Surrogate-model predictions

[surrogate HSE06] alpha-Al2O3 [R-3c], Nb_Al substitution next to a titanium atom occupying an aluminum site (remark: shallow levels aren't counted): thermodynamic charge transition level (0/-1) from the valence band = 6.1 eV